# Properties predicted by machine learning for real and hypothetical materials (not calculations)

Si0.3125Ge0.65625Sn0.03125/Co on Si(001); ML-HSE06+SOC (remark: this method failed a lab check); Ec(Co) - Ec(Si0.3125Ge0.65625Sn0.03125): 0.11 eV
InAs0.625P0.375–In0.125Ga0.875As0.6875Sb0.3125 heterointerface, coherently strained to (001)-oriented InP; ML-HSE06+SOC (remark: this method failed a lab check); Ec(In0.125Ga0.875As0.6875Sb0.3125) - Ec(InAs0.625P0.375): 0.24 eV
AlP–GaAs0.25P0.75 heterointerface, coherently strained to (001)-oriented GaAs; ML-HSE06+SOC (remark: this method failed a lab check); Ec(GaAs0.25P0.75) - Ec(AlP): 0.46 eV
In0.8125Ga0.1875As0.4375P0.5625/In0.5Al0.25Ga0.25As on InP(001); ML-HSE06+SOC (remark: this method failed a lab check); Ec(In0.5Al0.25Ga0.25As) - Ec(In0.8125Ga0.1875As0.4375P0.5625): 0.11 eV
GaAs0.875P0.125/Al0.25Ga0.75As0.8125Sb0.1875 on GaAs(001); ML-HSE06+SOC (remark: this method failed a lab check); Ec(Al0.25Ga0.75As0.8125Sb0.1875) - Ec(GaAs0.875P0.125): 0.15 eV
InAs0.75Sb0.25–In0.875Al0.0625Ga0.0625As heterointerface, coherently strained to (001)-oriented InP; ML-HSE06+SOC (remark: this method failed a lab check); Ec(In0.875Al0.0625Ga0.0625As) - Ec(InAs0.75Sb0.25): 0.01 eV
GaAs0.3125P0.6875/GaP on GaAs(001); ML-HSE06+SOC (remark: this method failed a lab check); Ec(GaP) - Ec(GaAs0.3125P0.6875): -0.16 eV
Al0.0625Ga0.9375As0.9375Sb0.0625–AlAs heterointerface, coherently strained to (001)-oriented AlAs0.3125Sb0.6875; ML-HSE06+SOC (remark: this method failed a lab check); Ec(AlAs) - Ec(Al0.0625Ga0.9375As0.9375Sb0.0625): 0.47 eV
Al0.125Ga0.875As0.5Sb0.5–Si0.4375Ge0.5625 heterointerface, coherently strained to (001)-oriented AlAs0.875Sb0.125; ML-HSE06+SOC (remark: this method failed a lab check); Ec(Si0.4375Ge0.5625) - Ec(Al0.125Ga0.875As0.5Sb0.5): -0.41 eV
Zn0.0625Mg0.9375S/In0.3125Al0.375Ga0.3125As on GaAs(110); ML-HSE06+SOC (remark: this method failed a lab check); Ec(In0.3125Al0.375Ga0.3125As) - Ec(Zn0.0625Mg0.9375S): -0.35 eV
In0.1875Al0.3125Ga0.5As–MgS0.5Se0.25Te0.25 heterointerface, coherently strained to (110)-oriented GaSb; ML-HSE06+SOC (remark: this method failed a lab check); Ec(MgS0.5Se0.25Te0.25) - Ec(In0.1875Al0.3125Ga0.5As): 0.95 eV
MgTe–Cd0.875Mg0.125Te heterointerface, coherently strained to (001)-oriented CdTe; ML-HSE06+SOC (remark: this method failed a lab check); Ec(Cd0.875Mg0.125Te) - Ec(MgTe): -0.93 eV
In0.125Al0.375Ga0.5P–In0.125Ga0.875As heterointerface, coherently strained to (001)-oriented In0.0625Al0.9375P; ML-HSE06+SOC (remark: this method failed a lab check); Ec(In0.125Ga0.875As) - Ec(In0.125Al0.375Ga0.5P): -0.07 eV
In0.6875Al0.3125P–In0.375Ga0.625As heterointerface, coherently strained to (110)-oriented GaAs; ML-HSE06+SOC (remark: this method failed a lab check); Ec(In0.375Ga0.625As) - Ec(In0.6875Al0.3125P): -0.48 eV
In0.125Ga0.875As–Al0.0625Ga0.9375As0.4375P0.5625 heterointerface, coherently strained to (001)-oriented GaP0.625Sb0.375; ML-HSE06+SOC (remark: this method failed a lab check); Ec(Al0.0625Ga0.9375As0.4375P0.5625) - Ec(In0.125Ga0.875As): 0.40 eV
In0.1875Al0.8125P0.4375Sb0.5625/In0.125Al0.875As on InP(001); ML-HSE06+SOC (remark: this method failed a lab check); Ec(In0.125Al0.875As) - Ec(In0.1875Al0.8125P0.4375Sb0.5625): -0.13 eV
Al0.125Ga0.875Sb–AlP0.3125Sb0.6875 heterointerface, coherently strained to (001)-oriented InP; ML-HSE06+SOC (remark: this method failed a lab check); Ec(AlP0.3125Sb0.6875) - Ec(Al0.125Ga0.875Sb): -0.15 eV
MgS0.875Se0.0625Te0.0625–In0.25Al0.75P heterointerface, coherently strained to (001)-oriented InP; ML-HSE06+SOC (remark: this method failed a lab check); Ec(In0.25Al0.75P) - Ec(MgS0.875Se0.0625Te0.0625): -0.59 eV
GaAs–GaAs0.75P0.25 heterointerface, coherently strained to (110)-oriented GaAs0.5P0.5; ML-HSE06+SOC (remark: this method failed a lab check); Ec(GaAs0.75P0.25) - Ec(GaAs): 0.12 eV
In0.8125Ga0.1875As–In0.4375Al0.5625P0.625Sb0.375 heterointerface, coherently strained to (001)-oriented InP; ML-HSE06+SOC (remark: this method failed a lab check); Ec(In0.4375Al0.5625P0.625Sb0.375) - Ec(In0.8125Ga0.1875As): 1.01 eV
In0.25Al0.75As0.5625P0.4375–Zn0.6875Cd0.3125S0.25Te0.75 heterointerface, coherently strained to (001)-oriented InP; ML-HSE06+SOC (remark: this method failed a lab check); Ec(Zn0.6875Cd0.3125S0.25Te0.75) - Ec(In0.25Al0.75As0.5625P0.4375): 0.08 eV
Hg0.5625Zn0.4375S/In0.375Al0.625P on In0.482Al0.518As(001); ML-HSE06+SOC (remark: this method failed a lab check); Ec(In0.375Al0.625P) - Ec(Hg0.5625Zn0.4375S): 0.89 eV
In0.375Al0.5625Ga0.0625N–In0.1875Al0.8125N heterointerface, coherently strained to (0001)-oriented GaN; ML-HSE06+SOC (remark: this method failed a lab check); Ec(In0.1875Al0.8125N) - Ec(In0.375Al0.5625Ga0.0625N): 0.80 eV
GaAs0.5625Sb0.4375/Al0.625Ga0.375As0.625Sb0.375 on InP(001); ML-HSE06+SOC (remark: this method failed a lab check); Ec(Al0.625Ga0.375As0.625Sb0.375) - Ec(GaAs0.5625Sb0.4375): 0.51 eV
Zn0.8125Mg0.1875Se–MgSe0.9375Te0.0625 heterointerface, coherently strained to (110)-oriented ZnSe; ML-HSE06+SOC (remark: this method failed a lab check); Ec(MgSe0.9375Te0.0625) - Ec(Zn0.8125Mg0.1875Se): 0.27 eV
Zn0.4375Cd0.5625Se/In0.5Al0.4375Ga0.0625As on GaAs(001); ML-HSE06+SOC (remark: this method failed a lab check); Ec(In0.5Al0.4375Ga0.0625As) - Ec(Zn0.4375Cd0.5625Se): 0.43 eV
In0.8125Ga0.1875As–AlAs0.4375Sb0.5625 heterointerface, coherently strained to (001)-oriented AlAs; ML-HSE06+SOC (remark: this method failed a lab check); Ec(AlAs0.4375Sb0.5625) - Ec(In0.8125Ga0.1875As): 0.65 eV
Ge–Al0.6875Ga0.3125As0.1875P0.8125 heterointerface, coherently strained to (001)-oriented GaP; ML-HSE06+SOC (remark: this method failed a lab check); Ec(Al0.6875Ga0.3125As0.1875P0.8125) - Ec(Ge): -0.22 eV
Al0.1875Ga0.8125Sb–In0.25Al0.25Ga0.5Sb heterointerface, coherently strained to (001)-oriented GaSb; ML-HSE06+SOC (remark: this method failed a lab check); Ec(In0.25Al0.25Ga0.5Sb) - Ec(Al0.1875Ga0.8125Sb): 0.04 eV
Si0.8125Ge0.1875–Si0.6875Ge0.3125 heterointerface, coherently strained to (001)-oriented Si0.09375Ge0.90625; ML-HSE06+SOC (remark: this method failed a lab check); Ec(Si0.6875Ge0.3125) - Ec(Si0.8125Ge0.1875): 0.11 eV
Hg0.5Mg0.5Se0.125Te0.875–In0.0625Al0.4375Ga0.5Sb heterointerface, coherently strained to (110)-oriented InSb; ML-HSE06+SOC (remark: this method failed a lab check); Ec(In0.0625Al0.4375Ga0.5Sb) - Ec(Hg0.5Mg0.5Se0.125Te0.875): 0.08 eV
Zn0.4375Cd0.5625Se/In0.75Al0.25As0.25P0.75 on InAs(001); ML-HSE06+SOC (remark: this method failed a lab check); Ec(In0.75Al0.25As0.25P0.75) - Ec(Zn0.4375Cd0.5625Se): 0.20 eV